Machine-learning estimates, not calculations

With estimated r²SCAN+rVV10, we obtain for P63/mmc Sr(10-10) on P213 PdGa(100) an ideal work of separation of 1.93 J/m^2. With estimated r²SCAN+rVV10, we obtain for cubic PbSe(110) covered by monoclinic CuAl(11-2) (remark: this method failed a lab check: work of separation) an ideal work of separation of 1.2 J/m^2. With estimated r²SCAN+rVV10, we obtain for P63/mmc CaIn2P2(10-10) on R-3m RbSmS2(10-14) an ideal work of separation of 0.6 J/m^2. Calculations on trigonal CaCd2As2(0001) covered by trigonal PtSe2(0001) with estimated r²SCAN+rVV10 (remark: this method failed a lab check: work of separation) yield an ideal work of separation of 0.49 J/m^2. Calculations on rhombohedral CuInO2(11-20) covered by tetragonal Nb5Se4(110) with estimated r²SCAN+rVV10 (remark: this method failed a lab check: work of separation) yield an ideal work of separation of 1.1 J/m^2. Calculations on trigonal La2O2Se(01-11) covered by cubic CaS(100) with estimated r²SCAN+rVV10 yield an ideal work of separation of 0.97 J/m^2. With estimated r²SCAN+rVV10, we obtain for cubic SrMg(100) covered by tetragonal CuAu(001) an ideal work of separation of 2.66 J/m^2. Calculations on rock-salt LiF(100) covered by orthorhombic SrSi6N8(010) with estimated r²SCAN+rVV10 yield an ideal work of separation of 0.75 J/m^2. Calculations on pyrochlore Ca2Ta2O7(100) covered by tetragonal Pd4Se(001) with estimated r²SCAN+rVV10 (remark: this method failed a lab check: work of separation) yield an ideal work of separation of 1.22 J/m^2. With estimated r²SCAN+rVV10, we obtain for Pnma IrSi(101) on Pm-3m LuPd(100) an ideal work of separation of 3.99 J/m^2. Calculations on Fm-3m Pd(110) on Pm-3m TlBr(110) with estimated r²SCAN+rVV10 (remark: this method failed a lab check: work of separation) yield an ideal work of separation of 1.54 J/m^2. With estimated r²SCAN+rVV10, we obtain for rhombohedral La4Ti3O12(0001) covered by body-centered tetragonal In(101) (remark: this method failed a lab check: work of separation) an ideal work of separation of 0.67 J/m^2. With estimated r²SCAN+rVV10, we obtain for cubic CdF2(111) covered by cubic ScPt3(111) (remark: this method failed a lab check: work of separation) an ideal work of separation of 1.27 J/m^2. With estimated r²SCAN+rVV10, we obtain for double perovskite Ca3WO6(001) covered by tetragonal BaWO4(001) an ideal work of separation of 1.36 J/m^2. With estimated r²SCAN+rVV10, we obtain for hexagonal LaZn5(0001) covered by orthorhombic Cu2GeTe3(121) an ideal work of separation of 1.64 J/m^2. Calculations on Y2SiO5(001) (X2 oxyorthosilicate type) with a Ta(110) overlayer with estimated r²SCAN+rVV10 (remark: this method failed a lab check: a work of adhesion's change between two substrates) yield an ideal work of separation of 1.35 J/m^2.